Neural-network predictions for materials that may not exist (not calculations)

ML-r²SCAN run on Cd4RuN4 [Pa-3] finished: hydrostatic bulk modulus = 127 GPa
ML-r²SCAN run on LaIr2Zn2B [P4/mmm] finished: transverse sound speed = 2.94 km/s
ML-r²SCAN run on AgIrTeSe6 [P-31c] finished: Curie Weiss temperature = 41 K
ML-r²SCAN run on La6CoPd2Pt [P21/c] finished: interband ε2 (1.5 eV) = 24.7